Approximate values from a learned model for real and hypothetical materials (not first-principles results).

[ML-r²SCAN] tetragonal Hf13Zn2N7 (space group I4/mmm): Drude plasma energy ħΩ_p = 2.8 eV
[ML-r²SCAN] tetragonal MnS3Si2 (space group P4/mmm): Drude plasma energy ħΩ_p = 2.9 eV
[ML-r²SCAN] tetragonal CaCuHg2Ge (space group P4/nmm): Drude plasma energy ħΩ_p = 5.0 eV
[ML-r²SCAN] tetragonal YPd4As2 (space group P42/mnm): Drude plasma energy ħΩ_p = 3.5 eV
[ML-r²SCAN] rhombohedral ScIn19CuNi4Pt (space group R-3m): Drude plasma energy ħΩ_p = 4.3 eV
[ML-r²SCAN] orthorhombic Ba3In5 (space group Cmcm): Drude plasma energy ħΩ_p = 2.1 eV
[ML-r²SCAN] monoclinic Sr4Te2Ag (space group Cm): Drude plasma energy ħΩ_p = 1.2 eV
[ML-r²SCAN] orthorhombic ordered Ca3Zn1.5Cd0.5Ni3 (space group Pmmm): Drude plasma energy ħΩ_p = 3.6 eV
[ML-r²SCAN] ZrCu7Ir5 (space group Imm2): Drude plasma energy ħΩ_p = 3.2 eV
[ML-r²SCAN] tetragonal Ca2Ir5Si2 (space group P4/mmm): Drude plasma energy ħΩ_p = 4.0 eV
[ML-r²SCAN] orthorhombic NbMoC (space group Pnma): Drude plasma energy ħΩ_p = 4.6 eV
[ML-r²SCAN+rVV10] Y2ZnTe (space group P-3m1): Drude plasma energy ħΩ_p = 2.8 eV
[ML-r²SCAN] orthorhombic NiCd (space group Pmma): Drude plasma energy ħΩ_p = 5.1 eV
[ML-r²SCAN] tetragonal Y4MgIn3 (space group I4/mmm): Drude plasma energy ħΩ_p = 2.7 eV
[ML-r²SCAN] monoclinic Y6Zr2NiRu6 (space group Cm): Drude plasma energy ħΩ_p = 3.0 eV
[ML-r²SCAN] monoclinic Ba2Ca7La7In12Ga3 (space group Pc): Drude plasma energy ħΩ_p = 1.5 eV